Properties predicted by machine learning for materials that may not exist.

[ML-r2SCAN+rVV10] P4/nmm ZrSiS(001) on Fm-3m TiN(100) (remark: this method failed a lab check): ideal work of separation = 0.9 J/m²